Estimates from a network trained on simulations for materials that may not exist (not simulated directly).

rhombohedral CuGaAl2 (space group R-3m), neutral vacant Al site, μ_Al at the Al-rich limit by ML-r2SCAN -> formation energy without structural relaxation 0.80 eV
Ir6ZnAl5 (space group Cmmm), neutral Al vacancy, Al-rich by ML-r2SCAN -> formation energy without structural relaxation 3.48 eV
rhombohedral Ca4TcO6 (space group R-3c), neutral vacant Ca site, μ_Ca at the Ca-rich limit by ML-r2SCAN -> formation energy without structural relaxation 7.0 eV
orthorhombic Mg2BeO3 (space group Cmc21), neutral vacant Mg site, μ_Mg at the Mg-rich limit by ML-r2SCAN -> formation energy without structural relaxation 9.6 eV
Rh2SbZn (space group I4/mmm), neutral Sb vacancy, Sb-rich by ML-r2SCAN -> formation energy without structural relaxation 1.57 eV
orthorhombic SrMgF4 (strontium magnesium fluoride) (space group Cmc21), neutral vacant Sr site, μ_Sr at the Sr-rich limit by ML-r2SCAN -> formation energy without structural relaxation 15.4 eV
monoclinic AuSn3P (space group P21/m), neutral vacant P site, μ_P at the P-rich limit by ML-r2SCAN -> formation energy without structural relaxation 1.58 eV
orthorhombic AcMnGe3Pt2 (space group Pnma), neutral vacant Pt site, μ_Pt at the Pt-rich limit by ML-r2SCAN -> formation energy without structural relaxation 2.37 eV
NbPd9Rh2 (space group P4/mmm), neutral Rh vacancy, Rh-rich by ML-r2SCAN -> formation energy without structural relaxation 1.13 eV
Cs2ZnF4 (space group P41212), neutral Cs vacancy, Cs-rich by ML-r2SCAN -> formation energy without structural relaxation 6.2 eV
orthorhombic Rh8Zn5B4 (space group Cmmm), neutral vacant Rh site, μ_Rh at the Rh-rich limit by ML-r2SCAN -> formation energy without structural relaxation 2.21 eV
orthorhombic MgCa2O3 (space group Cmc21), neutral vacant Ca site, μ_Ca at the Ca-rich limit by ML-r2SCAN -> formation energy without structural relaxation 10.1 eV
RbFe5S8 (space group P1), neutral S vacancy, S-rich by ML-r2SCAN -> formation energy without structural relaxation 2.58 eV
Fe7Ir21Au (space group P31m), neutral Fe vacancy, Fe-rich by ML-r2SCAN -> formation energy without structural relaxation 2.00 eV
monoclinic sodium azide, neutral vacant Na site, μ_Na at the Na-rich limit by ML-r2SCAN -> formation energy without structural relaxation 4.03 eV
tetragonal Ca2CoZn4Si3 (space group P-4m2), neutral vacant Zn site, μ_Zn at the Zn-rich limit by ML-r2SCAN -> formation energy without structural relaxation 1.09 eV
CaB4O7 (space group Pmn21), neutral O vacancy, O-rich by ML-r2SCAN -> formation energy without structural relaxation 7.1 eV
Au4Si5 (space group P21/m), neutral Si vacancy, Si-rich by ML-r2SCAN -> formation energy without structural relaxation 1.57 eV
BaGa4O7 (space group C2/c), neutral Ba vacancy, Ba-rich by ML-r2SCAN -> formation energy without structural relaxation 11.9 eV
tetragonal CoCuO2 (space group P4/mmm), neutral vacant Co site, μ_Co at the Co-rich limit by ML-r2SCAN -> formation energy without structural relaxation 2.62 eV
Eu4GaO(BO3)3 (space group Cm), neutral O vacancy, O-rich by ML-r2SCAN -> formation energy without structural relaxation 6.0 eV
orthorhombic CoP2 (cobalt diphosphide) (space group Cmc21), neutral vacant P site, μ_P at the P-rich limit by ML-r2SCAN -> formation energy without structural relaxation 3.31 eV
cubic HfAs (space group Fm-3m), neutral vacant Hf site, μ_Hf at the Hf-rich limit by ML-r2SCAN -> formation energy without structural relaxation 0.83 eV
orthorhombic CaIrSi2 (space group Immm), neutral vacant Ca site, μ_Ca at the Ca-rich limit by ML-r2SCAN -> formation energy without structural relaxation 3.63 eV
tetragonal SbCu3S4 (space group I-42m), neutral vacant S site, μ_S at the S-rich limit by ML-r2SCAN -> formation energy without structural relaxation 1.80 eV
Al19Pd7Pt6Au3 (space group P3m1), neutral Pd vacancy, Pd-rich by ML-r2SCAN -> formation energy without structural relaxation 2.02 eV
tetragonal WNi8 (space group I4/mmm), neutral vacant Ni site, μ_Ni at the Ni-rich limit by ML-r2SCAN -> formation energy without structural relaxation 1.57 eV
Cd2SeTe (space group I-42d), neutral Te vacancy, Te-rich by ML-r²SCAN+rVV10 -> formation energy without structural relaxation 3.75 eV
Ni2Ti3O8 (space group P63mc), neutral O vacancy, O-rich by ML-r2SCAN -> formation energy without structural relaxation 5.5 eV
ScCu4In (space group F-43m), neutral Cu vacancy, Cu-rich by ML-r2SCAN -> formation energy without structural relaxation 1.35 eV
monoclinic Tb4N2Se3 (space group C2/m), neutral vacant Tb site, μ_Tb at the Tb-rich limit by ML-r2SCAN -> formation energy without structural relaxation 9.5 eV
orthorhombic Sr2La4ZnCo2Ni2Ge4 (space group Immm), neutral vacant La site, μ_La at the La-rich limit by ML-r2SCAN -> formation energy without structural relaxation 3.14 eV